Task: estimate the ML-r2SCAN result for YMg₃Pb₃O₁₂ [Ama2, #40].
Answer: free-carrier plasma frequency 0.8 eV

Task: estimate the ML-r2SCAN result for Yb9ScGa2Pd12 [P2/m].
Answer: free-carrier plasma frequency 2.4 eV

Task: estimate the ML-r2SCAN result for YHf₂Al₂ [P4/mbm, #127].
Answer: free-carrier plasma frequency 3.2 eV

Q: What does ML-r2SCAN give for KBaNb₂O₆ [Fm3̄m, #225]?
A: The free-carrier plasma frequency is 3.9 eV.

Q: What does ML-r2SCAN+rVV10 give for CaBi₄Lu₃Se₈ [R3̄m, #166]?
A: The free-carrier plasma frequency is 3.3 eV.

Task: estimate the ML-r2SCAN result for VPt₄ [I4/m, #87].
Answer: free-carrier plasma frequency 3.4 eV

Task: estimate the ML-r2SCAN result for La4Ni2In5 [P2/m].
Answer: free-carrier plasma frequency 3.3 eV

Q: What does ML-r2SCAN+rVV10 give for Ba₅YBi₆ [C2/m, #12]?
A: The free-carrier plasma frequency is 2.4 eV.

Q: What does ML-r2SCAN give for Sr4AgSn8 [Pmm2]?
A: The free-carrier plasma frequency is 4.0 eV.

Q: What does ML-r2SCAN give for Fe₂MnSi [P4mm, #99]?
A: The free-carrier plasma frequency is 3.3 eV.

Q: What does ML-r2SCAN give for YNbAl₄ [F4̄3m, #216]?
A: The free-carrier plasma frequency is 1.0 eV.

Task: estimate the ML-r2SCAN result for Ag6AuZn5 [Immm].
Answer: free-carrier plasma frequency 8.2 eV

Task: estimate the ML-r2SCAN result for VCr₃ [Immm, #71].
Answer: free-carrier plasma frequency 4.6 eV

Task: estimate the ML-r2SCAN result for Mg₃Al₂Ag [Cmmm, #65].
Answer: free-carrier plasma frequency 7.9 eV

Q: What does ML-r2SCAN give for Ru₂VGa [Fm3̄m, #225]?
A: The free-carrier plasma frequency is 1.7 eV.

Q: What does ML-r2SCAN give for Ta₃Ti₁₅In₃N₁₁ [P3m1, #156]?
A: The free-carrier plasma frequency is 2.6 eV.